- Ca$_2$ZnMoN$_4$ (I-42m): ML-r2SCAN meta-GGA ε$_s$ 14.5
- indium tellurate (Pnnm): ML-r2SCANh ε$_s$ 9.4
- gadolinium oxysulfide (P-3m1): ML-r2SCAN and HSE06 ε$_s$ 13.9
- ytterbium niobate (I4$_1$/amd): ML-r2SCANh ε$_s$ 13.3
- SrZn2HgH4F4 (P-1): ML-r2SCAN meta-GGA ε$_s$ 9.3
- zinc fluoride (Fm-3m): ML-r2SCAN+rVV10 ε$_s$ 9.8
- MgTcO$_3$ (R-3): ML-r2SCAN+U, with HSE06's ε∞ ε$_s$ 12.6
- FeIn2Se4 (P-42m): ML-r2SCAN and PBEsol+U ε$_s$ 11.6
- RhNbO$_4$ (I4$_1$/a): ML-HSE06 hybrid DFT ε$_s$ 26.4
- Bi$_4$As$_3$PO$_{16}$ (P-1): ML-r2SCAN and r2SCAN+rVV10 ε$_s$ 26.5
- AuGaNb$_2$O$_8$ (P-1): ML-r2SCAN meta-GGA ε$_s$ 19.5
- sodium tetrafluoroaluminate (Cmcm): ML-r2SCAN meta-GGA ε$_s$ 5.68
- BaIn$_2$Te$_4$ (Cccm): ML-r2SCAN+rVV10 ε$_s$ 11.4
- Rb2LiAlF6 (P-3m1): ML-r2SCAN meta-GGA ε$_s$ 6.22
- LiNd$_2$SbO$_6$ (P2$_1$/c): ML-r2SCAN meta-GGA ε$_s$ 17.9
- Bi4Y2S9 (C2/c): ML-r2SCAN and r2SCAN+rVV10 ε$_s$ 38.9
- HgSnS$_2$ (P6$_3$mc): ML-r2SCANh ε$_s$ 20.4
- Li$_6$Al$_2$OsO$_8$ (R-3): ML-r2SCAN+rVV10 ε$_s$ 12.2
- BiAsO$_3$ (P2$_1$/c): ML-r2SCAN meta-GGA ε$_s$ 18.7
- Gd$_3$MgHO$_5$ (Cmc2$_1$): ML-r2SCAN, with HSE06's ε∞ ε$_s$ 17.8
- Cs2RbCrO4 (C2): ML-PBEsol+U ε$_s$ 9.8
- RbPd$_2$Br$_5$ (Imma): ML-r2SCAN and HSE06 ε$_s$ 6.9
- Sn$_6$Ge$_9$P$_3$IBr$_2$ (Fdd2): ML-r2SCANh ε$_s$ 22.6
- Ba$_2$BeSi$_2$O$_7$ (P-42$_1$m): ML-r2SCAN meta-GGA ε$_s$ 8.3
- Tm$_4$B$_6$O$_{15}$ (C2/c): ML-r2SCANh ε$_s$ 10.8
- ZnAlSbTe (Pmm2): ML-r2SCAN and r2SCAN+rVV10 ε$_s$ 11.3
- SrHfBr6 (R-3): ML-PBE0 ε$_s$ 6.9
- CaMo2O4 (Fd-3m): ML-PBEsol+U ε$_s$ 9.9
- ScGaSiO5 (Pnma): ML-r2SCANh ε$_s$ 10.2
- Sr$_3$PbNiO$_6$ (R-3c): ML-r2SCAN meta-GGA ε$_s$ 14.0
- C8H6BrNS (P212121, orthorhombic): ML-r2SCAN+rVV10 and HSE06 ε$_s$ 3.97
- WSF$_4$ (Pca2$_1$): ML-r2SCAN and HSE06 ε$_s$ 4.51